Surrogate-model predictions (not simulated directly)

[ML-DFT-r2SCAN] amorphous In75As25 oxide (remark: a learned potential made the glass): static dielectric constant = 15